Output of a DFT surrogate for known or invented materials.

[ML-r²SCAN] Co7Ir(100) surface (Fm-3m): isotropic surface stress f (tensile positive) = 2.47 N/m
[ML-r²SCAN] FeSn4(010) surface (Ccce): isotropic surface stress f (tensile positive) = 0.22 N/m
[ML-r2SCAN+U] La2V3Te4MoO6(01-1) surface (P1): isotropic surface stress f (tensile positive) = 0.60 N/m
[ML-r2SCAN+rVV10] Tl6ZnS4(11-20) surface (P6_3mc): isotropic surface stress f (tensile positive) = 0.12 N/m
[ML-r²SCAN] Zn4Se3S9O16(01-1) surface (P1): isotropic surface stress f (tensile positive) = 0.10 N/m
[ML-r²SCAN] TaCl2(10-11) surface (P6/mmm): isotropic surface stress f (tensile positive) = 0.08 N/m
[ML-r²SCAN] K2CaTa2O7(110) surface (I4/mmm): isotropic surface stress f (tensile positive) = 0.99 N/m
[ML-r²SCAN] IrPtSi2 (Pmc21), (011) surface: isotropic surface stress f (tensile positive) = 0.09 N/m
[ML-r²SCAN] SrMg2Ag(001) surface (Cmcm): isotropic surface stress f (tensile positive) = 0.31 N/m
[ML-r²SCAN] Ir2In3(001) surface (I4/mmm): isotropic surface stress f (tensile positive) = 1.48 N/m
[ML-r²SCAN] KZn4(PO4)3 (Pccn), (001) surface: isotropic surface stress f (tensile positive) = -0.27 N/m
[ML-r²SCAN] La3Rh(CN)3(010) surface (Cc): isotropic surface stress f (tensile positive) = 0.82 N/m
[ML-r2SCAN+U] FeInO3(10-14) surface (R-3c): isotropic surface stress f (tensile positive) = 2.19 N/m
[ML-r²SCAN] AgTiO(PO4) (C2/c), (110) surface: isotropic surface stress f (tensile positive) = 1.31 N/m
[ML-r²SCAN] hafnium disilicide(20-21) surface (P6_3/mmc): isotropic surface stress f (tensile positive) = 1.87 N/m
[ML-r²SCAN] Sr2PtO4(110) surface (P4/ncc): isotropic surface stress f (tensile positive) = 0.52 N/m